Estimated by a model fitted to DFT

We ran ML-estimated r²SCAN+rVV10 on Ti<sub>5</sub>Si<sub>3</sub>(10-10) grown on KI(100) (remark: this method failed a lab check: work of separation) and found that its work of separation W<sub>sep</sub> is 0.5 J/m^2. We ran ML-estimated r²SCAN+rVV10 on CaAg(111) grown on Th(100) and found that its work of separation W<sub>sep</sub> is 1.4 J/m^2. When Ba<sub>2</sub>ZnN<sub>2</sub>(110) grown on MgH<sub>2</sub>(110) is calculated with ML-estimated r²SCAN+rVV10, the work of separation W<sub>sep</sub> is 0.8 J/m^2. We ran ML-estimated r²SCAN+rVV10 on ScSi(001) grown on CaNb<sub>2</sub>O<sub>4</sub>(010) (remark: this method failed a lab check: work of separation) and found that its work of separation W<sub>sep</sub> is 1 J/m^2. We ran ML-estimated r²SCAN+rVV10 on SrF<sub>2</sub>(111) grown on tetragonal ZrO<sub>2</sub>(101) and found that its work of separation W<sub>sep</sub> is 1 J/m^2. When Nb<sub>3</sub>Si(110) grown on LuIr<sub>2</sub>(110) is calculated with ML-estimated r²SCAN+rVV10, the work of separation W<sub>sep</sub> is 5.6 J/m^2. We ran ML-estimated r²SCAN+rVV10 on LiGa(110) grown on PdGa(110) and found that its work of separation W<sub>sep</sub> is 2.1 J/m^2. When Pd<sub>4</sub>Se(100) grown on K<sub>3</sub>AuO(110) is calculated with ML-estimated r²SCAN+rVV10 (remark: this method failed a lab check: work of separation), the work of separation W<sub>sep</sub> is 1 J/m^2. We ran ML-estimated r²SCAN+rVV10 on NiAl(111) grown on SrCl<sub>2</sub>(110) (remark: this method failed a lab check: work of separation) and found that its work of separation W<sub>sep</sub> is 0.8 J/m^2. When P3221 SiO2(10-10) on C2/c Nb2O5(001) is calculated with ML-estimated r²SCAN+rVV10, the work of separation W<sub>sep</sub> is 2.1 J/m^2. When Cr<sub>3</sub>C<sub>2</sub>(001) grown on V<sub>8</sub>N(110) is calculated with ML-estimated r²SCAN+rVV10, the work of separation W<sub>sep</sub> is 5.2 J/m^2. When NiAl(110) deposited on Si-ended A15-structured Mo<sub>3</sub>Si(110) is calculated with ML-estimated r²SCAN+rVV10 (remark: this method has passed no lab check, and failed one on pairs that react), the work of separation W<sub>sep</sub> is 3.1 J/m^2. When Fm-3m PbS(110) on Pnma YAlO3(100) is calculated with ML-estimated r²SCAN+rVV10, the work of separation W<sub>sep</sub> is 0.8 J/m^2. When Lu(0001) grown on LaGa<sub>2</sub>(10-12) is calculated with ML-estimated r²SCAN+rVV10, the work of separation W<sub>sep</sub> is 2.4 J/m^2. When YPt<sub>2</sub>(111) grown on ScSe(100) is calculated with ML-estimated r²SCAN+rVV10, the work of separation W<sub>sep</sub> is 2.1 J/m^2. We ran ML-estimated r²SCAN+rVV10 on Mg(0001) deposited on Mo-ended A15-structured Mo<sub>3</sub>Si(110) (remark: this method has passed no lab check, and failed one on pairs that react) and found that its work of separation W<sub>sep</sub> is 2.6 J/m^2.